Estimated by a model fitted to DFT

A single Y atom replacing Hf as a nearest neighbour of a single S atom replacing O in polar orthorhombic HfO2 was studied in estimated HSE06, where its pair binding energy (S_O(-1) + Y_Hf(-1) → S_O–Y_Hf(-2)) equals 0.03 eV.